HfTi2AuBi (space group #123); ML-r2SCAN; interband contribution to ε_2 at 1.5 eV 26
SrRuZn2In (space group #123); ML-r2SCAN; interband contribution to ε_2 at 1.5 eV 7
Ta3Cu6Ir15Rh14 (space group #1); ML-r2SCAN; interband contribution to ε_2 at 1.5 eV 52
Ba4Sc4In3Ga3Ag4 (space group Amm2); ML-r2SCAN; interband contribution to ε_2 at 1.5 eV 21
V6Ge2Al (space group P-62m); ML-r2SCAN; interband contribution to ε_2 at 1.5 eV 31
Sn2PtZn6 (space group #164); ML-r2SCAN; interband contribution to ε_2 at 1.5 eV 33
Er2Pt3Si5 (space group #72); ML-r2SCAN; interband contribution to ε_2 at 1.5 eV 21
Y8BiGa3Te4 (space group P-6m2); ML-r2SCAN+rVV10; interband contribution to ε_2 at 1.5 eV 14
TiNiIr (space group P63/mmc); ML-r2SCAN; interband contribution to ε_2 at 1.5 eV 26
RhIrZn4Si2 (space group P-6m2); ML-r2SCAN; interband contribution to ε_2 at 1.5 eV 9
SrRh2Ge2 (space group #139); ML-r2SCAN; interband contribution to ε_2 at 1.5 eV 16
Zr2FeCo5Sb2Au2 (space group #121); ML-r2SCAN; interband contribution to ε_2 at 1.5 eV 27
Ir3Mg3RhCuAu (space group #174); ML-r2SCAN; interband contribution to ε_2 at 1.5 eV 29
Sr18Bi3O11 (space group #63); ML-r2SCAN+rVV10; interband contribution to ε_2 at 1.5 eV 2.0
SrZnRhAu (space group F-43m); ML-r2SCAN; interband contribution to ε_2 at 1.5 eV 18
WCrGaAl (space group #216); ML-r2SCAN; interband contribution to ε_2 at 1.5 eV 24
La4InSe2S (space group P2/m); ML-r2SCAN+rVV10; interband contribution to ε_2 at 1.5 eV 11
Ca5In2Au (space group #140); ML-r2SCAN; interband contribution to ε_2 at 1.5 eV 19
NiTiAuZn (space group F-43m); ML-r2SCAN; interband contribution to ε_2 at 1.5 eV 16
ZrSn4Ir5 (space group #123); ML-r2SCAN; interband contribution to ε_2 at 1.5 eV 21
Ti2Mo3Se3 (space group #72); ML-r2SCAN; interband contribution to ε_2 at 1.5 eV 19
YCuAu3 (space group #160); ML-r2SCAN; interband contribution to ε_2 at 1.5 eV 21
Ti3MnBe2Al3GaNi4 (space group #8); ML-r2SCAN; interband contribution to ε_2 at 1.5 eV 27
CaSi2Pt3 (space group #164); ML-r2SCAN; interband contribution to ε_2 at 1.5 eV 17
Eu2Cu6P5 (space group I4/mmm); ML-r2SCAN; interband contribution to ε_2 at 1.5 eV 12
ScTiRuSi2 (space group #119); ML-r2SCAN; interband contribution to ε_2 at 1.5 eV 26
La5RhSn2 (space group #55); ML-r2SCAN; interband contribution to ε_2 at 1.5 eV 20
Sc5MgAu4 (space group #123); ML-r2SCAN; interband contribution to ε_2 at 1.5 eV 10
Mg2Pd3Zn (space group #123); ML-r2SCAN; interband contribution to ε_2 at 1.5 eV 11
SrHf2S4 (space group #63); ML-r2SCAN; interband contribution to ε_2 at 1.5 eV 5.4
Mg2ZrNbGa2 (space group #1); ML-r2SCAN; interband contribution to ε_2 at 1.5 eV 25
NaPt4Si4 (space group #71); ML-r2SCAN; interband contribution to ε_2 at 1.5 eV 13